Estimates, from a fitted model

# ML-estimated atomic volume [Å³]; ML-estimated bulk modulus [gigapascals]
LuPrTe₃ = 31.8, 51
CaCd2Ge2 = 22.6, 54
HgCuNb₄PrS₁₀ = 19.85, 84
Li₀.₅₇Ag₂.₄₃B₅O₉ = 10.67, 88
Mg₂GaAgS₄ = 21.9, 63
PbH₇C₃NO₅F = 9.79, 25.6
Co₅Ru₃ [No. 65] = 12.05, 231
Sn₂Pd₂Sr = 22.9, 75